Output of a DFT surrogate for real and hypothetical materials:

[ML-r²SCAN] NbCoIrGa in F-43m, (100) surface: work function = 4.21 eV
[ML-r²SCAN] amorphous silicon yttrium magnesium oxide (Si0.35Y0.33Mg0.32O1.515) (remark: a learned potential made the glass): predicted gap with tail states = 4.39 eV
[ML-r²SCAN] Y3HfZn3Cu in Pmm2: plasma frequency = 3.03 eV
[ML-r²SCAN] InZnGaO4 in R3m, (10-11) surface: surface energy = 1.31 J/m²
[ML-r2SCAN+rVV10 with HSE06 band edges] film of Zr(0001) on thortveitite-structured Sc2Si2O7(111): electron barrier = 1.57 eV
[ML-r2SCAN with HSE06 band edges] Ti2N on Si(110), with segregated Sb (remark: this method failed a lab check): electron barrier = 0.30 eV
[ML-r²SCAN] fcc Pt, dilute-limit Se incorporation: heat of solution from its element = 1.38 eV
[ML-r2SCAN with HSE06 band edges] Hf2Ni/AlGaN2(10-10) contact (remark: this method failed a lab check): electron barrier = 1.39 eV